Estimates from a network trained on simulations:

Compound	Space group	Method	Fröhlich α (electrons)
GeS$_4$	P2$_1$/c, no. 14	ML-r²SCAN+rVV10 and r²SCAN	0.75
RbYHP3O10	P-1	ML-r²SCAN	3.01
Mg$_2$HfZrO$_6$	R3, no. 146	ML-r²SCAN	4.3
Cs$_3$AlO(CO$_3$)(O$_2$)$_2$	Cm, no. 8	ML-r²SCAN	10.6
Ga$_5$P$_3$Se$_2$O	Pmm2, no. 25	ML-r²SCAN	0.41
TeO3	Pnma	ML-r²SCAN+rVV10 and r²SCAN	1.31
RbTb(CO$_3$)$_2$	C2/c, no. 15	ML-r²SCAN	4.6
K$_2$PtS$_2$	Cmc2$_1$, no. 36	ML-r²SCAN	2.56
Sr$_4$Lu$_2$O$_9$	P$\bar{3}$c1, no. 165	ML-r²SCAN	3.30
Ba8ErCu2WN9	#40	ML-r²SCAN	2.05
Sr$_4$Ag$_4$Te$_2$SeBr$_4$O	I2$_1$2$_1$2$_1$, no. 24	ML-r²SCAN	1.56
Au$_2$Cu$_2$TiS$_4$	I$\bar{4}$2m, no. 121	ML-r²SCAN	0.42
Ba$_4$Hf$_3$S$_{10}$	I4/mmm, no. 139	ML-r²SCAN+rVV10 and r²SCAN	1.57
MgSrZn$_2$S$_4$	I$\bar{4}$2m, no. 121	ML-r²SCAN+rVV10 and r²SCAN	1.03
Ba$_3$Sr$_2$Nb$_5$Sb$_3$As$_2$O$_{30}$	P$\bar{1}$, no. 2	ML-r²SCAN	4.9
ScIn2AgPdF12	I-4	ML-r²SCAN	12.2
Ca$_4$Ga$_2$Si$_2$I$_4$O$_9$	I4/m, no. 87	ML-r²SCAN	2.67
Cs$_8$PbO$_6$	R$\bar{3}$, no. 148	ML-r²SCAN	2.50
CdC$_4$As$_2$H$_4$Cl$_2$	C2/m, no. 12	ML-r²SCAN+rVV10 and r²SCAN	2.02
GaTaO$_4$	I4$_1$md, no. 109	ML-r²SCAN	2.70
Ba$_2$NCl	R$\bar{3}$m, no. 166	ML-r²SCAN	2.68
In$_2$PdF$_6$	P2/m, no. 10	ML-r²SCAN+rVV10 and r²SCAN	4.7
Ba$_2$LaInS$_5$	P$\bar{1}$, no. 2	ML-r²SCAN+rVV10 and r²SCAN	1.97
Ca3Ga2C4O14	C2	ML-r²SCAN	4.0
SrSn(BO$_3$)$_2$	R$\bar{3}$, no. 148	ML-r²SCAN	2.94
Sr$_3$CuSi$_3$B$_6$	Cmce, no. 64	ML-r²SCAN	0.56
NbO$_2$I	Pnma, no. 62	ML-r²SCAN	1.41
Mg2HgCdS4	I-42m	ML-r²SCAN	0.90
Zn$_3$CoSe$_4$	P1, no. 1	ML-r²SCAN+rVV10 and r²SCAN	1.37
Ag$_2$Cu$_2$TiSe$_4$	I$\bar{4}$2m, no. 121	ML-r²SCAN	0.47
Tl$_6$OI$_4$	P4/mnc, no. 128	ML-r²SCAN+rVV10 and r²SCAN	1.53
SrAl2SiO3N2	P212121	ML-r²SCAN	2.33